Output of a DFT surrogate for materials that may not exist (not calculations)

Formula, Method, Remark, Threshold-voltage change (ΔV_TH) [V]
amorphous SiO2/HfO2 with an oxide layer of 75% U and 25% Te, ML-r2SCAN meta-GGA, a learned potential made the glass; this method failed a lab check; the HfO2 is largely crystalline, -0.39